Surrogate-model predictions for materials that may not exist (not calculations)

SrHfF6 (Cmme), (201) surface, from the bulk band edges
functional: ML-DFT-r2SCAN
ionization energy: 9.5 eV

(10-10) HgGaSBr surface (P3m1, No. 156), from the bulk band edges
functional: ML-DFT-HSE06
ionization energy: 6.1 eV

(20-1) Y8Al7VO24 surface (P-1, No. 2), from the bulk band edges
functional: ML-DFT-r2SCAN
ionization energy: 4.6 eV

Na6CoS4 (P63mc), (10-10) surface, from the bulk band edges
functional: ML-DFT-r2SCAN
ionization energy: 3.1 eV

SnSi2S6 (C2/c), (101) surface, from the bulk band edges
functional: ML-DFT-r2SCAN
ionization energy: 6.4 eV

Bi2Te3 (R-3m), (0001) surface, from the bulk band edges
functional: ML-DFT-HSE06
ionization energy: 5.3 eV

RaV2Ga2AsPO14 (P-1), (2-10) surface, from the bulk band edges
functional: ML-DFT-r2SCAN
ionization energy: 7.9 eV

(114) TbSc2O4Cl surface (P4/mmm, No. 123), from the bulk band edges
functional: ML-DFT-r2SCAN
remark: 4f levels left out
ionization energy: 6.3 eV

(010) Y6Cd7Pd7O5F50 surface (Pca21, No. 29), from the bulk band edges
functional: ML-DFT-r2SCAN
ionization energy: 8.7 eV

(100) Al15C8SbS8 surface (C2, No. 5), from the bulk band edges
functional: ML-DFT-r2SCAN
ionization energy: 5.0 eV

CaZnSi2As4 (I-4), (312) surface, from the bulk band edges
functional: ML-DFT-HSE06
ionization energy: 4.8 eV

(1-10) CuMnF6 surface (P-1, No. 2), from the bulk band edges
functional: ML-DFT-HSE06
ionization energy: 10.1 eV